Estimated by a model fitted to DFT

GaSb(100)/ZnTiO$_3$(0001) stack by ML-predicted r2SCAN+rVV10 → work per unit area to separate the interface into two free surfaces 0.86 J m⁻²
BaSe$_3$(100)/RbSmSe$_2$(0001) stack by ML-predicted r2SCAN+rVV10 → work per unit area to separate the interface into two free surfaces 0.51 J m⁻²
NiTe$_2$(0001)/monoclinic MoO$_2$(10$\bar{1}$) stack by ML-predicted r2SCAN+rVV10 → work per unit area to separate the interface into two free surfaces 0.35 J m⁻²
Nb(110)/CaPtF$_6$(01$\bar{1}$2) stack by ML-predicted r2SCAN+rVV10 (remark: this method failed a lab check: work of separation) → work per unit area to separate the interface into two free surfaces 4.73 J m⁻²
HfRu(110)/SiC(110) [F$\bar{4}$3m] stack by ML-predicted r2SCAN+rVV10 (remark: this method failed a lab check: work of separation) → work per unit area to separate the interface into two free surfaces 4.81 J m⁻²
Ti$_5$Se$_4$(110)/LuMg(111) stack by ML-predicted r2SCAN+rVV10 → work per unit area to separate the interface into two free surfaces 1.52 J m⁻²
Ni(111)/SrGa$_4$(112) stack by ML-predicted r2SCAN+rVV10 → work per unit area to separate the interface into two free surfaces 2.84 J m⁻²
ZrS(001)/t-HfO$_2$(101) stack by ML-predicted r2SCAN+rVV10 (remark: this method failed a lab check: work of separation) → work per unit area to separate the interface into two free surfaces 0.85 J m⁻²
SiO$_2$(110) [I$\bar{4}$2d]/Ca$_2$V$_2$O$_7$(101) stack by ML-predicted r2SCAN+rVV10 → work per unit area to separate the interface into two free surfaces 1.65 J m⁻²
TiSe(10$\bar{1}$0)/CdAs$_2$O$_6$(10$\bar{1}$0) stack by ML-predicted r2SCAN+rVV10 (remark: this method failed a lab check: work of separation) → work per unit area to separate the interface into two free surfaces 2.9 J m⁻²
TaB(010)/IrSb$_3$(110) stack by ML-predicted r2SCAN+rVV10 (remark: this method failed a lab check: work of separation) → work per unit area to separate the interface into two free surfaces 3.83 J m⁻²
ScS(100)/cubic C(111) stack by ML-predicted r2SCAN+rVV10 (remark: this method failed a lab check: work of separation) → work per unit area to separate the interface into two free surfaces 3.74 J m⁻²